{"formula": "(110) intermetallic Fe7Sn surface", "sg": "#229", "xc": "ML-r2SCAN meta-GGA", "surface formation energy [J m⁻²]": 1.89}
{"formula": "P4/nmm PbClF(001) on Imma Zn2SnO4(010) [spinel (110)]", "xc": "ML-r²SCAN+rVV10 with HSE06 band edges", "Ev(film) - Ev(substrate) [eV]": -0.63}
{"formula": "interface between ErZn12 and H-terminated diamond(001)", "xc": "ML-r2SCAN meta-GGA", "interface energy E_int [J m⁻²]": 1.27}
{"formula": "single-layer GeSe contacted by Sn(101)", "xc": "ML-r²SCAN+rVV10 with HSE06 band edges", "remark": "this method failed a lab check", "n-type Schottky barrier [eV]": 0.93}
{"formula": "Ag3BiMo2O9 (silver bismuth molybdenum oxide)", "sg": "#62", "case": "point defect Mg_Mo, growth conditions giving the lowest defect formation energy", "xc": "ML-r²SCAN with HSE06 band edges", "remark": "further charges may be stable", "defect formation energy at mid-gap [eV]": 2.77}
{"formula": "Y3SbO7", "sg": "#1", "xc": "ML-r2SCAN meta-GGA", "CBM effective mass [m₀]": 0.66}
{"formula": "amorphous Al0.74Si0.26O1.09N0.36", "xc": "ML-r²SCAN+rVV10", "remark": "a learned potential made the glass", "energy of formation from the elements [eV atom⁻¹]": -2.62}
{"formula": "RbCaLuF6 (rubidium calcium lutetium fluoride)", "sg": "#143", "case": "(11-21) facet", "xc": "ML-r2SCAN meta-GGA", "surface formation energy [J m⁻²]": 0.56}